1. Cr7O8 (space group P-1): ML-r2SCAN+U pressure coefficient of the band gap dE_g/dP -17 meV/GPa
2. TiNb6Sn5Ir4Rh2 (space group Cmm2): ML-DFT-r2SCAN Poisson ratio (ν) 0.315
3. SrCaBeSb2 (strontium calcium beryllium antimonide) (space group Cmc2_1): ML-r2SCAN+rVV10 mdh* 0.41 m0
4. MgSrTi2O6 (magnesium strontium titanium oxide) (space group P4mm): ML-r2SCANh, of the electrons alone, at long wavelengths refr. index 2.19
5. AcVN3 (actinium vanadium nitride) (space group P1): ML-DFT-r2SCAN hole Fröhlich parameter αh 1.37
6. Hf2Si2MoO11 (space group P1): ML-DFT-r2SCAN vt 3.08 km s⁻¹
7. AlSiAs (space group P3m1): ML-DFT-HSE06 sub-gap reflectivity R 0.254
8. YMgAuO3 (yttrium magnesium gold oxide) (space group Cm), at 300 K: ML-DFT-r2SCAN constant-volume heat capacity 2.34 MJ/(m³ K)
9. Ta9MnRe7B19 (tantalum manganese rhenium boride) (space group Immm): ML-DFT-r2SCAN ρλ along the most favorable axis 15.3 ×10⁻¹⁶ Ω m²
10. DyGaO2 (dysprosium gallium oxide) (space group R3m): ML-r2SCAN+rVV10 shifted to the HSE06 gap optical absorption coefficient for vertical transitions at a wavelength of 589 nm 0.0 per μm
11. Zr3ZnB (zirconium zinc boride) (space group Pm-3m): ML-DFT-r2SCAN product of electrical resistivity ρ and carrier mean free path λ 18.6 ×10⁻¹⁶ Ω m²
12. La6RhIr2N (lanthanum rhodium iridium nitride) (space group C222_1): ML-DFT-r2SCAN magnetization 0.027 T
13. Pd2Si(0001) (Fe2P structure) covered by Os(0001): ML-r2SCAN+rVV10 (remark: this method failed a lab check) Young's contact angle 90 deg
14. Rb2SrTa2Ag2SeO11 (space group P3): ML-DFT-r2SCAN spacing of the two lowest CBs 1.58 eV
15. Pt2IrO6 (platinum iridium oxide) (space group P-3m1): ML-DFT-r2SCAN maximum atomic magnetic moment μ_max 0.367 μ_B
16. Co12Ni10GeB6 (space group Fm-3m): ML-DFT-r2SCAN C_abs/V of a small sphere in water (400–700 nm) 16.4 μm²/μm³